Surrogate-model predictions for possibly hypothetical materials

## TiNbGa2Sn7 [R3m]
ML-DFT-r2SCAN results
spectral width of the hyperbolic regime: 0.000 eV

## C2HfTa2 [C2/c]
ML-DFT-r2SCAN results
spectral width of the hyperbolic regime: 0.000 eV

## C2Hf5 [C2/c]
ML-DFT-r2SCAN results
spectral width of the hyperbolic regime: 0.000 eV

## Nd2Cu3AuGe4 [P-4m2]
ML-DFT-r2SCAN results
spectral width of the hyperbolic regime: 0.000 eV